TiO2(100) [P42/mnm]/XeIF7(112) interface
functional: ML-r²SCAN+rVV10 with HSE06 band edges
valence offset (film less substrate): 1.59 eV

CaSe(100)/AlInN2(110) [wurtzite (10-10)] interface
functional: ML-r²SCAN+rVV10 with HSE06 band edges
valence offset (film less substrate): 0.56 eV

InGaP2(112) [zincblende (110)]/Si(111) interface
functional: ML-r²SCAN+rVV10 with HSE06 band edges
valence offset (film less substrate): -0.36 eV

Fm-3m CsF(100) on I4/mmm Ca4As2O(001)
functional: ML-r²SCAN+rVV10 with HSE06 band edges
valence offset (film less substrate): -5.58 eV

LaYO3(110)/Al2TiO5(010) interface
functional: ML-r²SCAN+rVV10 with HSE06 band edges
valence offset (film less substrate): 0.83 eV

Pmn21 Cu3AsS4(010) on F-43m ZnS(110)
functional: ML-r²SCAN+rVV10 with HSE06 band edges
valence offset (film less substrate): 1.05 eV

CdP2(100)/YN(100) interface
functional: ML-r²SCAN+rVV10 with HSE06 band edges
valence offset (film less substrate): 0.07 eV

YVO4(100)/BaSnO3(110) interface
functional: ML-r²SCAN+rVV10 with HSE06 band edges
valence offset (film less substrate): -0.57 eV